Properties predicted by machine learning for possibly hypothetical materials (not simulated directly)

HgIn15O24 (P2/c), In-site vacancy (V(In)) / ML-r²SCAN with HSE06 band edges (remark: further charges may be stable) / transition level above valence band (+1/0) 0.87 eV
Li3NbO4 (I-43m), substitutional W impurity at the Nb site (W(Nb)) / ML-DFT-HSE06 (remark: further charges may be stable) / transition level above valence band (+1/0) 4.40 eV
ZnZrO3 (Pnma), Zr-on-Zn antisite (Zr(Zn)) / ML-DFT-HSE06 (remark: further charges may be stable) / transition level above valence band (+1/0) 4.65 eV
Na2In2Bi2Sb5As (Pmn21), As vacancy / ML-DD-RSH-CAM (remark: further charges may be stable) / transition level above valence band (+1/0) 0.37 eV